README: all listed values are machine-learned estimates of what the stated method would give and should not be cited as calculations or measurements. Some random noise has been added.

In the estimated r2SCAN description of an extra Zn atom between lattice sites sitting between the V3Si film and the Si(110) surface (remark: an idealized interface), the bulk-to-interface segregation energy is -2.17 eV.
This section concerns HfO2 (Pca21) containing the Sr_Hf substitutional defect and Sc at a site normally held by Hf as nearest neighbours, whose neutral-state binding energy in estimated HSE06 is 0.0 eV.
Estimated HSE06 predicts the neutral complex binding energy for a single C interstitial paired with Bi substituting for As at nearest-neighbour distance in InGaAs2 (P-4m2) to be 0.4 eV.
For the relaxed work of adhesion of the Pt(001)/rutile-type RuO2(100) junction incorporating a sheet density of 1.1e15 F atoms per cm² (remark: this method has passed no lab check, and failed one on pairs that react), estimated r2SCAN+rVV10 yields about 1.9 J/m².
Our estimated r2SCAN estimate of the segregation energy (energy change on moving the dopant from inside the semiconductor to its most stable interface site) for an interstitial B atom at the boundary between Si(001) and a film of TaGe2 (CrSi2 type) (remark: an idealized interface) is -3.6 eV.
The sequential binding energy (energy with which the preformed neutral cluster holds one further neutral interstitial) that estimated HSE06 assigns to C at an interstitial site bound to a monovacancy with three Si substituted in its first shell in germanium is about 5.5 eV.
The estimated HSE06 value of the defect binding energy (pair and separate parts all uncharged, positive means bound) for the product of a single Pt interstitial falling into the O vacancy in TiO2 (I41/amd) is about 1.88 eV.
At the estimated HSE06 level, the binding energy for a pair of adjacent defects in cubic BN comprising the Ca_B substitutional defect and substitutional Cl on the N site (remark: all defects neutral) is about 4.6 eV.
If you need the relaxed film-substrate work of separation for Y(0001) on YF3(010) (β-YF3 structure) with 6.3e14 atoms/cm² of Cl trapped beneath the film (remark: this method failed a lab check: a work of adhesion's change between two substrates), estimated r2SCAN+rVV10 gives 0.57 J/m2.
